Estimated by a model fitted to DFT

When Sc2C(0001) [P-3m1] on a NaYS2(10-14) [R-3m] substrate is calculated with ML-estimated r²SCAN+rVV10 (remark: this method failed a lab check: work of separation), the work of separation (WoS) is 1.1 J/m². When LaMg3(100) [Fm-3m] on a Pb2OClF(010) [Cmme] substrate is calculated with ML-estimated r²SCAN+rVV10 (remark: this method failed a lab check: work of separation), the work of separation (WoS) is 0.61 J/m². When AgCl(100) [Fm-3m] on a Bi2SiO5(100) [Cmc2_1] substrate is calculated with ML-estimated r²SCAN+rVV10, the work of separation (WoS) is 0.71 J/m². When Li2PdO2(001) [Immm] on a SrH2(011) [Pnma] substrate is calculated with ML-estimated r²SCAN+rVV10, the work of separation (WoS) is 0.88 J/m².